Predictions of a model fitted to DFT for known or invented materials.

[ML-r2SCAN] La6RhZn5 (Cmmm): lowest bare plasma energy over all polarisations = 2.76 eV
[ML-r2SCAN] Ca5Cu2Au3Al15 (I4mm): lowest bare plasma energy over all polarisations = 3.80 eV
[ML-r2SCAN] La3Pt2Si3 (I4/mmm): lowest bare plasma energy over all polarisations = 1.65 eV
[ML-r2SCAN] sodium superoxide (Immm): lowest bare plasma energy over all polarisations = 0.99 eV
[ML-r2SCAN] MnIr5In4 (P4/mmm): lowest bare plasma energy over all polarisations = 3.54 eV
[ML-r2SCAN] BaZr3ZnSb2Pt14 (R-3): lowest bare plasma energy over all polarisations = 1.78 eV
[ML-r2SCAN] Y2Zn3SnGe4 (P-4m2): lowest bare plasma energy over all polarisations = 2.27 eV
[ML-r2SCAN] SrGaZnIn2 (I4mm): lowest bare plasma energy over all polarisations = 3.17 eV